| crystal | symmetry | functional | result |
|---|---|---|---|
| C26H18Br4AgN4O2 | P-1 | ML-r²SCAN+rVV10 | mh* 7 mₑ |
| As3 Ga2 K1 S4 Te1 | P2_1 | ML-r²SCAN+rVV10 | mh* 1.3 mₑ |
| As2S3 | C2 | ML-r²SCAN+rVV10 | mh* 1.0 mₑ |
| C2H5N4O3NbZn | P2_1/c | ML-r²SCAN+rVV10 | mh* 5 mₑ |
| C7H6ON4 | I41/a | ML-r²SCAN+rVV10 | mh* 8 mₑ |
| strontium lanthanum fluoride (SrLa2F8) | C2/m | ML-r²SCAN | mh* 5 mₑ |
| lutetium molybdenum oxide (LuMo9O20) | P1 | ML-r²SCAN | mh* 9 mₑ |
| H1 N1 Na2 O3 S1 | Pccn | ML-r²SCAN | mh* 13 mₑ |
| Be4 Cu8 Ge1 S1 Se9 | Pmn2_1 | ML-r²SCAN | mh* 0.7 mₑ |
| F13 Ge1 Rb5 Sb1 Tl1 | R3m | ML-r²SCAN | mh* 5 mₑ |
| K9Rb6Co5O15 | C2 | ML-r²SCAN+U | mh* 35 mₑ |
| HfNF | P213 | ML-r²SCAN, without spin-orbit coupling, averaged at 300 K, over all directions | average effective mass of holes 1.4 mₑ |
| Al1 As1 Cd1 Se1 | Pmn2_1 | ML-r²SCAN+rVV10 | mh* 0.6 mₑ |
| Hf11 O28 Si1 Te2 | P2_1 | ML-r²SCAN | mh* 9 mₑ |
| LaAmBr4 | C2/c | ML-r²SCAN+rVV10 | mh* 6 mₑ |
| YScTe2SeS | P1 | ML-HSE06 with spin-orbit coupling where it matters, averaged at 300 K | average effective mass of holes with the HSE06 hybrid functional 0.4 mₑ |